melt-quenched amorphous Bi0.69La0.23Al0.08O1.5
functional: ML-r²SCAN+rVV10
remark: a learned potential made the glass
density: 7.46 g/cm³